Compound	Space group	Theory	αV/3 at 300 K (r2SCAN) [10⁻⁶/K]
NaPt₄Ge₂	P4₂/mnm	ML-r2SCAN, quasi-harmonic to first order	12